Surrogate-model predictions

AlSb(100) [F-43m] deposited on Ba₂PbO₄(001) [I4/mmm]
functional: estimated r2SCAN+rVV10
work of separation per unit area: 1.75 J m⁻²

Fm-3m Co2FeAl(110) on Fm-3m NaI(110)
functional: estimated r2SCAN+rVV10
remark: this method failed a lab check: work of separation
work of separation per unit area: 0.58 J m⁻²

Ta(111) [Im-3m] deposited on CaGeN₂(110) [I-42d]
functional: estimated r2SCAN+rVV10
remark: this method failed a lab check: work of separation
work of separation per unit area: 3.47 J m⁻²

CaAg(111) [Cmcm] deposited on Ni₃Sn₄(001) [C2/m]
functional: estimated r2SCAN+rVV10
work of separation per unit area: 1.79 J m⁻²

Pm-3m ScPt3(100) on Ccce AuSn4(010)
functional: estimated r2SCAN+rVV10
work of separation per unit area: 2.83 J m⁻²

Fm-3m Pd(100) on Pnma CaZrO3(010)
functional: estimated r2SCAN+rVV10
remark: this method failed a lab check: work of separation
work of separation per unit area: 1.63 J m⁻²

WB(001) [I4₁/amd] deposited on Y₃Ge₅(011) [Fdd2]
functional: estimated r2SCAN+rVV10
work of separation per unit area: 2.49 J m⁻²

Bi₂SiO₅(100) [Cmc2₁] deposited on AlInN₂(010) [Pmc2₁] [wurtzite (10-10)]
functional: estimated r2SCAN+rVV10
work of separation per unit area: 1.71 J m⁻²

FeNi₃(100) [Pm-3m] deposited on V₃Ge(100) [Pm-3n]
functional: estimated r2SCAN+rVV10
work of separation per unit area: 4.99 J m⁻²

Ir(111)/N-ended TaN(10−12) (tungsten carbide type) interface
functional: estimated r2SCAN+rVV10
remark: this method has passed no lab check, and failed one on pairs that react
interface separation energy: 2.84 J m⁻²

P4/mmm PdHg(110) on Cmcm CrB(021)
functional: estimated r2SCAN+rVV10
work of separation per unit area: 3.07 J m⁻²

SrMg(100) [Pm-3m] deposited on Ba₃V₂O₈(0001) [R-3m]
functional: estimated r2SCAN+rVV10
remark: this method failed a lab check: work of separation
work of separation per unit area: 0.83 J m⁻²